Predictions of a model fitted to DFT for materials that may not exist (not first-principles results).

[ML-HSE06 + SOC] InGaAs (In content 18.75%)/Al0.5625Ga0.4375As0.3125P0.6875 interface grown on GaAs(001) (remark: this method failed a lab check): conduction band offset (second layer relative to the first layer) = 0.20 eV
[ML-HSE06 + SOC] Zn0.125Cd0.5Mg0.375S0.4375Se0.5625/AlSb on InP(001) (remark: this method failed a lab check): conduction band offset (second layer relative to the first layer) = 0.63 eV
[ML-HSE06 + SOC] CdSeTe (Te content 50%)/CdTe interface grown on MgTe(110) (remark: this method failed a lab check): conduction band offset (second layer relative to the first layer) = 0.51 eV
[ML-HSE06 + SOC] Al0.875Ga0.125As0.9375Sb0.0625/In0.25Ga0.75As0.75Sb0.25 interface grown on InP(001) (remark: this method failed a lab check): conduction band offset (second layer relative to the first layer) = -0.50 eV
[ML-HSE06 + SOC] Ge/InAlP (In content 12.5%) interface grown on In0.25Al0.75P(001) (remark: this method failed a lab check): conduction band offset (second layer relative to the first layer) = -0.32 eV
[ML-HSE06 + SOC] In0.5Ga0.5As/AlAs on InP(001) (remark: this method failed a lab check): conduction band offset (second layer relative to the first layer) = 0.59 eV
[ML-HSE06 + SOC] InGaAs (In content 43.75%)/Al0.5Ga0.5As0.4375Sb0.5625 interface grown on In0.625Al0.375As(110) (remark: this method failed a lab check): conduction band offset (second layer relative to the first layer) = 1.01 eV
[ML-HSE06 + SOC] In0.3125Ga0.6875P/In0.1875Al0.8125As on GaAs(110) (remark: this method failed a lab check): conduction band offset (second layer relative to the first layer) = -0.10 eV
[ML-HSE06 + SOC] Si0.125Ge0.875/Zn0.75Mg0.25S0.5Se0.3125Te0.1875 on Si0.25Ge0.75(110) (remark: this method failed a lab check): conduction band offset (second layer relative to the first layer) = 0.11 eV
[ML-HSE06 + SOC] AlGaSb (Al content 6.25%)/AlGaSb (Al content 25%) interface grown on GaAs(001) (remark: this method failed a lab check): conduction band offset (second layer relative to the first layer) = -0.04 eV
[ML-HSE06 + SOC] ZnSeTe (Te content 37.5%)/AlGaSb (Al content 87.5%) interface grown on GaSb(001) (remark: this method failed a lab check): conduction band offset (second layer relative to the first layer) = 0.63 eV
[ML-HSE06 + SOC] SiGe (Ge content 12.5%)/GaAs interface grown on GaAs(001) (remark: this method failed a lab check): conduction band offset (second layer relative to the first layer) = 0.55 eV
[ML-HSE06 + SOC] InAs0.9375Sb0.0625/Al0.875Ga0.125Sb on In0.125Ga0.875Sb(110) (remark: this method failed a lab check): conduction band offset (second layer relative to the first layer) = 1.50 eV
[ML-HSE06 + SOC] InAs/In0.0625Al0.375Ga0.5625As0.1875Sb0.8125 interface grown on InAs(001) (remark: this method failed a lab check): conduction band offset (second layer relative to the first layer) = 1.05 eV
[ML-HSE06 + SOC] SiGe (Ge content 96.875%)/SiGe (Ge content 15.625%) interface grown on Ge(110) (remark: this method failed a lab check): conduction band offset (second layer relative to the first layer) = -0.36 eV
[ML-HSE06 + SOC] AlAs/InGaP (In content 37.5%) interface grown on AlAs0.875Sb0.125(001) (remark: this method failed a lab check): conduction band offset (second layer relative to the first layer) = 0.03 eV
[ML-HSE06 + SOC] In0.5625Al0.0625Ga0.375P/GaSb interface grown on InP(001) (remark: this method failed a lab check): conduction band offset (second layer relative to the first layer) = 0.38 eV
[ML-HSE06 + SOC] Al0.4375Ga0.5625P0.3125Sb0.6875/InAs interface grown on InP(001) (remark: this method failed a lab check): conduction band offset (second layer relative to the first layer) = -1.11 eV
[ML-HSE06 + SOC] InAlAs (In content 81.25%)/In0.0625Al0.875Ga0.0625Sb interface grown on InP(001) (remark: this method failed a lab check): conduction band offset (second layer relative to the first layer) = 0.78 eV
[ML-HSE06 + SOC] GaAsP (P content 56.25%)/AlP interface grown on GaAs0.125P0.875(001) (remark: this method failed a lab check): conduction band offset (second layer relative to the first layer) = -0.64 eV
[ML-HSE06 + SOC] Al0.0625Ga0.9375As0.5625Sb0.4375/In0.0625Ga0.9375As0.875P0.125 interface grown on GaAs(001) (remark: this method failed a lab check): conduction band offset (second layer relative to the first layer) = -0.21 eV
[ML-HSE06 + SOC] In0.625Al0.375As0.3125P0.6875/In0.25Al0.75As0.125P0.875 interface grown on In0.25Al0.75As(001) (remark: this method failed a lab check): conduction band offset (second layer relative to the first layer) = -0.22 eV
[ML-HSE06 + SOC] Si0.09375Ge0.90625/Si0.625Ge0.375 on GaAs(110) (remark: this method failed a lab check): conduction band offset (second layer relative to the first layer) = -0.21 eV
[ML-HSE06 + SOC] InGaAs (In content 43.75%)/In0.25Al0.1875Ga0.5625As interface grown on GaAs(001) (remark: this method failed a lab check): conduction band offset (second layer relative to the first layer) = 0.31 eV